Predictions of a model fitted to DFT for materials that may not exist (not calculations)

trigonal CaMg2As2(10-11) with a rhombohedral AgInO2(01-12) overlayer by ML-r2SCAN+rVV10 with HSE06 band edges → VBM of AgInO2 relative to CaMg2As2 -1.6 eV